Please note that all values here are machine-learned estimates of the indicated method's results, not actual calculations or measurements. Some random noise has been added.

Based on surrogate HSE06 hybrid DFT, the binding energy of the complex (neutral defects, positive means attraction) for the Cu–Ba complex (Cu_In–Ba_In) in zinc blende indium(III) phosphide is estimated at about 0.6 eV.
Density functional theory with surrogate r2SCAN meta-GGA puts the segregation energy (minimum dopant energy over interface sites minus its energy within the semiconductor) for the Al interstitial at the junction of a-Ti₀.₆Zn₀.₄O₁.₆ and SiGe(001) (remark: an idealized interface; a learned potential made the glass) at about -5.2 eV.
Entry for the complex formed when one Pt atom in an interstitial position joins the vacancy-centred Se4V cluster in diamond cubic silicon (Fd$\bar{3}$m): surrogate HSE06 hybrid DFT interstitial trapping energy (energy before capture minus energy after, neutral charge states throughout) = about 1.1 eV.
Note that the surrogate r2SCAN meta-GGA segregation energy (negative when the best interface site is more stable than a site inside the semiconductor) for the Ta_i defect at the Ge(111) face beneath a layer of Zr₅Ge₃ (remark: an idealized interface) is -3.9 eV.
Within the surrogate HSE06 hybrid DFT approximation, the E_bind (neutral pair from neutral constituents, isolated defects minus complex) for As_S–Pd_i in 2H-MoS2 (P63/mmc, No. 194) takes the value 1.4 eV.
Here the work of separation after relaxation for an overlayer of Al₃Sc(111) on rock salt-type ZrC(001) with a sheet density of 6.8e14 Mn atoms per cm² at the buried interface (remark: this method has passed no lab check, and failed one on pairs that react) is given by surrogate r2SCAN+rVV10 as 3.2 J m-2.
